Machine-learning estimates, not calculations

formula  theory  remark  ideal work of separation [J m-2]
cubic PbSe(100) on rock-salt MgO(100)  ML-predicted r2SCAN+rVV10  -  0.4
α-BiTaO₄(010) on rhombohedral AlF₃(0001)  ML-predicted r2SCAN+rVV10  -  0.5
I41/amd Mo2N(100) on P4mm BaTiO3(210)  ML-predicted r2SCAN+rVV10  this method failed a lab check: work of separation  2
tetragonal ZnP₂(001) on rhombohedral MgCN₂(01-12)  ML-predicted r2SCAN+rVV10  -  0.7
hexagonal Nb₃S₄(11-20) on orthorhombic Pt₂Ge₃(001)  ML-predicted r2SCAN+rVV10  -  1.5
C2/m NbTe2(20-1) on Fd-3m Si(100)  ML-predicted r2SCAN+rVV10  this method failed a lab check: work of separation  0.9
monoclinic Hf₂Te(001) on cubic SrHg(110)  ML-predicted r2SCAN+rVV10  -  1.1
P-3m1 ZrTe2(0001) on P-3m1 Ag2F(10-10)  ML-predicted r2SCAN+rVV10  -  0.7
body-centered tetragonal In(101) on cubic MgPd(100)  ML-predicted r2SCAN+rVV10  -  2.8
cubic Mg₂Ge(110) on cubic RbBr(100)  ML-predicted r2SCAN+rVV10  -  0.3
monoclinic CuAl(10-1) on cubic Ar(100)  ML-predicted r2SCAN+rVV10  this method failed a lab check: work of separation  0.2
tetragonal Cr₅B₃(001) on cubic FeNi₃(100)  ML-predicted r2SCAN+rVV10  -  6.5
cubic HoTl(110) on cubic NiMnSb(111)  ML-predicted r2SCAN+rVV10  -  2.4
CaWO₄(112)/In(101) interface  ML-predicted r2SCAN+rVV10  this method failed a lab check: a work of adhesion's change between two substrates  0.4
TiC(110)/Cd(0001) interface  ML-predicted r2SCAN+rVV10  this method has passed no lab check, and failed one on pairs that react  2.1
orthorhombic Ag₃PS₄(100) on orthorhombic TlI(001)  ML-predicted r2SCAN+rVV10  -  0.5
rhombohedral KPrO₂(10-14) on orthorhombic SrCaGe(001)  ML-predicted r2SCAN+rVV10  -  0.5
monoclinic NbTe₂(20-1) on rhombohedral Sb₂Te₂Se(0001)  ML-predicted r2SCAN+rVV10  this method failed a lab check: work of separation  0.3
L10 NbIr(101) on trigonal GaPO₄(10-10)  ML-predicted r2SCAN+rVV10  this method failed a lab check: work of separation  1.4
orthorhombic Ta₅B₆(111) on orthorhombic PtGe(001)  ML-predicted r2SCAN+rVV10  -  3
α-Al(111) on tetragonal HfSiS(001)  ML-predicted r2SCAN+rVV10  -  0.6
face-centered cubic Ni(111) on bcc Li(100)  ML-predicted r2SCAN+rVV10  -  2.4
bcc Na(111) on monoclinic Ni₃Sn₄(100)  ML-predicted r2SCAN+rVV10  -  1.4
cubic TiC(100) on hexagonal WN(10-10)  ML-predicted r2SCAN+rVV10  -  1